formula	functional	remark	energy of formation [eV atom⁻¹]
melt-quenched amorphous Se0.74Ge0.21Te0.05	ML-r²SCAN+rVV10	a learned potential made the glass	-0.09
a-Ca0.58Nb0.21Si0.21	ML-r2SCAN	a learned potential made the glass	-0.04
melt-quenched amorphous Ti0.47Si0.24Ge0.2B0.09O1.96	ML-r²SCAN+rVV10	a learned potential made the glass	-2.80
amorphous Fe50Co32P18	ML-r2SCAN	a learned potential made the glass	-0.10
melt-quenched amorphous Al0.4Ta0.35Na0.25O1.6	ML-r²SCAN+rVV10	a learned potential made the glass	-2.99
melt-quenched amorphous Se0.7Ge0.26As0.04	ML-r²SCAN+rVV10	a learned potential made the glass	-0.16
amorphous Si51Zn24Sn15W10 oxide	ML-r²SCAN+rVV10	a learned potential made the glass	-2.40
amorphous Ti88H12 at 2.102 g/cm³	ML-r²SCAN+rVV10	a learned potential made the glass	0.06
melt-quenched amorphous Al0.38P0.34Hf0.28O1.98	ML-r²SCAN+rVV10	a learned potential made the glass	-3.10
amorphous Co47B26Si27	ML-r2SCAN	a learned potential made the glass	-0.14
amorphous C63H37 at 1.595 g/cm³	ML-r²SCAN+rVV10	a learned potential made the glass	0.17
amorphous Si61B30Al9 oxide	ML-r²SCAN+rVV10	a learned potential made the glass	-2.86
melt-quenched amorphous Si0.59B0.31Zr0.1O1.85	ML-r²SCAN+rVV10	a learned potential made the glass	-2.90
melt-quenched amorphous Ta0.52W0.48O2.74	ML-r²SCAN+rVV10	a learned potential made the glass	-2.61
a-Mg0.37Zr0.24B0.21Ti0.18	ML-r2SCAN	a learned potential made the glass	-0.04
melt-quenched amorphous BCNH (atomic ratio B:C:N:H = 32:20:15:33, 1.889 g/cm3)	ML-r²SCAN+rVV10	a learned potential made the glass	-0.20
melt-quenched amorphous Zn0.4Ga0.22In0.19Hf0.19O1.4	ML-r²SCAN+rVV10	a learned potential made the glass	-2.20
melt-quenched amorphous Ge0.65As0.35	ML-r²SCAN+rVV10	a learned potential made the glass	0.12
amorphous Sr55La45 oxide	ML-r²SCAN+rVV10	a learned potential made the glass	-3.24
melt-quenched amorphous As0.57H0.23C0.2 (2.323 g/cm3)	ML-r²SCAN+rVV10	a learned potential made the glass	0.25
amorphous Ir57Cr26B11Ta6	ML-r2SCAN	a learned potential made the glass	-0.09
melt-quenched amorphous Al0.77Lu0.17Ti0.06O1.53	ML-r²SCAN+rVV10	a learned potential made the glass	-3.33
melt-quenched amorphous B0.58Si0.24Ta0.09Sc0.09O1.71	ML-r²SCAN+rVV10	a learned potential made the glass	-2.79
a-Fe0.63Ni0.26Zr0.11	ML-r2SCAN	a learned potential made the glass	0.01